formula; space group; functional; imaginary part of the interband dielectric function at 5 eV
Ti2InN; P4/mmm; ML-r²SCAN; 11.5